Surrogate-model predictions (not simulated directly):

crystal	symmetry	system	theory	remark	result
PbSe(110)/ZnO(10-10) interface	-	-	ML-r2SCAN+rVV10 with HSE06 band edges	-	barrier height for holes going from the film to the substrate 2.04 eV
Pm-3m LaZn(110) on P-3m1 HfS2(0001)	-	-	ML-r2SCAN+rVV10 with HSE06 band edges	this method failed a lab check	n-type barrier height 0.21 eV
Mn3Si gate electrode on a-SiO2	-	-	ML-r²SCAN	a learned potential made the glass	W_sep (unrelaxed) 0.75 J m⁻²
1L Sb2Te3 supported on Ti(0001)	-	-	ML-r2SCAN+rVV10 with HSE06 band edges	this method failed a lab check	n-type barrier height -0.16 eV
SrGd2O4	#62	-	ML-HSE	-	ion-clamped dielectric constant 3.82
a-Si8Sb20Se72 (at.%)	-	-	ML-r2SCAN+rVV10	a learned potential made the glass	density 4.56 g/cc
a-In5Ge65Te10Se20 (at.%)	-	-	ML-r2SCAN+rVV10	a learned potential made the glass	formation energy E_f 0.02 eV per atom
CoSi(110) deposited on SrNiF6(11-20)	-	-	ML-r2SCAN+rVV10	this method failed a lab check	work of interfacial separation 2.18 J m⁻²
a-Ge5Si30Se65 (at.%)	-	-	ML-r2SCAN+D3	a learned potential made the glass	energy of formation -0.36 eV per atom
ZrW2(100) contact to Cs2Se3(010)	-	-	ML-r2SCAN+rVV10 with HSE06 band edges	this method failed a lab check	n-type barrier height 0.40 eV
LiV7Au5O17	#10	-	ML-r2SCAN+rVV10	-	bulk modulus K 136 GPa
InGaN (In fraction 0.1875)–In0.0625Al0.875Ga0.0625N heterointerface, strained to ZnO (0001)	-	-	ML-HSE06 with spin–orbit coupling	this method failed a lab check	barrier height for holes going from the first layer to the second layer 0.58 eV
V2AlC(10-10) contact to SiGe(110)	-	-	ML-r2SCAN+rVV10 with HSE06 band edges	this method failed a lab check	n-type barrier height 0.73 eV
LaGa2 on c-BN(001)	-	-	ML-r2SCAN with HSE06 band edges	this method failed a lab check	n-type barrier height 3.28 eV
stack with a mixed oxide of indium (75%) and vanadium (25%) between amorphous SiO2 and amorphous HfO2	-	-	ML-r²SCAN	a learned potential made the glass; this method failed a lab check; the HfO2 is largely crystalline	ΔV_th -0.130 V
K3Ca2PuO6	#12	-	ML-r²SCAN	without LO-TO splitting	top zone-centre optical mode 547 cm⁻¹
Cu2FeSiS4	Pmn21	-	ML-r²SCAN	-	α_V/3 at 300 K 8.7 ppm/K
Pt2Si(100) with a Pt3Sn(111) overlayer	-	-	ML-r2SCAN+rVV10	this method failed a lab check	work of separation (WoS) 3.04 J m⁻²
Sc9Nb6TePd8	Fm-3m	-	ML-r²SCAN	-	Drude plasma energy ħΩ_p 2.01 eV
Pnma ZrGe(001) on Fd-3m C(111)	-	-	ML-r2SCAN+rVV10 with HSE06 band edges	this method failed a lab check	n-type barrier height 4.13 eV
LaCu2Al2	#12	-	ML-r²SCAN	-	modulus of elasticity in shear 36.3 GPa
CaAl2 on Ge(001)	-	-	ML-r2SCAN with HSE06 band edges	this method failed a lab check	n-type barrier height 0.33 eV
Fe4Cr3Si	P-1	(010) surface	ML-r²SCAN	-	work function Φ 4.53 eV
ThAg2P2	#164	T = 300 K	ML-r²SCAN	-	k_L (no isotope scattering) 2.88 W m-1 K-1